Machine-learning estimates for real and hypothetical materials (not first-principles results):

1. Ag$_{2}$HfGeO$_{5}$ [Cmcm, no. 63]: ML-r2SCAN formation energy from the elements -1.86 eV per atom
2. BaMg3Si7Ag2Se19 [P-1]: ML-r2SCAN+rVV10 shear modulus 15.3 GPa
3. monolayer MoTe2 on Ta(110): ML-r2SCAN+rVV10 unrelaxed separation energy per unit area 1.57 J/m^2
4. P63/m Si3N4(10-10) on Cm ScIn3N4(010) [wurtzite (11-20)], fit 2: ML-r2SCAN+rVV10 with HSE06 band edges band offset VBM(film) − VBM(substrate) -0.41 eV